Task: estimate the ML-r2SCAN+rVV10 result for CsKI₂ [R3̄m].
Answer: hole mass 2.5 m_e

Task: estimate the ML-DFT-r2SCAN result for Si₆BPt₂N₃ [P1].
Answer: hole mass 0.4 m_e

Q: What does ML-r2SCAN+rVV10 give for Cs₇O₂Br₃ [I4/mmm]?
A: The hole mass is 1.6 m_e.

Q: What does ML-r2SCAN+rVV10 give for Fr₅IBr₄ [Immm]?
A: The hole mass is 2.8 m_e.